Surrogate-model predictions

| Formula | Functional | Remark | W_sep [J m-2] |
|---|---|---|---|
| Be(0001) on rock salt-type LiF(110) | ML-r2SCAN+rVV10 | this method failed a lab check: a work of adhesion's change between two substrates | 0.55 |
| film of CoB(210) [Pnma] on CoPt(001) [P4/mmm] | ML-r2SCAN+rVV10 | - | 4.34 |